Output of a DFT surrogate for materials that may not exist (not simulated directly)

We ran ML-r2SCANh on Zn3Te2S (P21) and found that its ε<sub>∞</sub> is 6.73.